ML estimates for known or invented materials (not simulated directly)

ML-r2SCAN+U run on NaCrF4 (P2_1/c, No. 14) finished: estimated direct gap E_g^dir = 3.4 eV
ML-HSE06 run on AgAlCl4 (I-4, No. 82) finished: estimated direct gap E_g^dir = 5.3 eV
ML-HSE06 run on SrCaLu4Pt2O12 (I-4m2, No. 119) finished: estimated direct gap E_g^dir = 3.9 eV
ML-HSE06 run on Mn2NbVCrFeO12 (Pc, No. 7) finished: estimated direct gap E_g^dir = 2.0 eV
ML-HSE06 run on SrCaCd2O4 (Cmmm, No. 65) finished: estimated direct gap E_g^dir = 2.7 eV
ML-HSE06 run on MnUI6 (P-31m) finished: estimated direct gap E_g^dir = 2.1 eV
ML-HSE06 run on CaSnO3 (Cmcm) finished: estimated direct gap E_g^dir = 4.3 eV
ML-r2SCAN+U run on ZnAsMoO4 (C2/c) finished: estimated direct gap E_g^dir = 2.5 eV
ML-r²SCAN run on WSi15F64 (P-42m, No. 111) finished: estimated direct gap E_g^dir = 1.7 eV
ML-HSE06 run on CsKZnBr4 (P2_1/m, No. 11) finished: estimated direct gap E_g^dir = 5.0 eV
ML-r2SCAN+U run on Sr3Fe4W6O24 (P-1, No. 2) finished: estimated direct gap E_g^dir = 1.5 eV
ML-HSE06 run on LiGa3Pd3Se2O15 (P-1, No. 2) finished: estimated direct gap E_g^dir = 2.9 eV
ML-HSE06 run on C5H8NaNO4 (P2_12_12_1, No. 19) finished: estimated direct gap E_g^dir = 6.1 eV
ML-HSE06 run on YAgTeS (R-3m) finished: estimated direct gap E_g^dir = 2.4 eV
ML-r2SCAN+rVV10 run on GeBiAsO6 (P3, No. 143) finished: estimated direct gap E_g^dir = 3.4 eV
ML-r²SCAN run on BaSiSe2S (P-1, No. 2) finished: estimated direct gap E_g^dir = 2.8 eV
ML-HSE06 run on MgZnSeS (Pna21) finished: estimated direct gap E_g^dir = 3.4 eV
ML-HSE06 run on Ba5P2O2 (Ima2, No. 46) finished: estimated direct gap E_g^dir = 1.9 eV
ML-HSE06 run on SrSn2OC (Cmcm, No. 63) finished: estimated direct gap E_g^dir = 1.4 eV
ML-r²SCAN run on AgSbS2 (R-3m, No. 166) finished: estimated direct gap E_g^dir = 1.1 eV
ML-HSE06 run on BaCa2Sb2 (P-3m1, No. 164) finished: estimated direct gap E_g^dir = 2.1 eV
ML-r2SCAN+rVV10 run on Ni2GaInS5 (C2/m, No. 12) finished: estimated direct gap E_g^dir = 0.8 eV
ML-HSE06 run on FrPaBr6 (R-3m, No. 166) finished: estimated direct gap E_g^dir = 3.3 eV
ML-r²SCAN run on Ag2BeSiSe4 (I-42m) finished: estimated direct gap E_g^dir = 1.3 eV
ML-HSE06 run on NaTl3Zn2F8 (Cm, No. 8) finished: estimated direct gap E_g^dir = 4.9 eV
ML-HSE06 run on LaInSe2 (R-3m, No. 166) finished: estimated direct gap E_g^dir = 2.1 eV
ML-HSEsol run on LiBe2GaO4 (I-42m, No. 121) finished: estimated direct gap E_g^dir = 6.4 eV
ML-HSE06 run on Ho4Ti3O12 (R-3, No. 148) (remark: 4f levels left out) finished: estimated direct gap E_g^dir = 4.7 eV
ML-r2SCAN+rVV10 run on C10H15N9Pb (P-1) finished: estimated direct gap E_g^dir = 3.8 eV
ML-r²SCAN run on CsPu(SeO4)2 (P-1, No. 2) finished: estimated direct gap E_g^dir = 1.0 eV
ML-r2SCAN+rVV10 run on Si6Os2RuSe12S6 (P1, No. 1) finished: estimated direct gap E_g^dir = 0.9 eV
ML-HSE06 run on InC3H7S2 (C2/c, No. 15) finished: estimated direct gap E_g^dir = 4.1 eV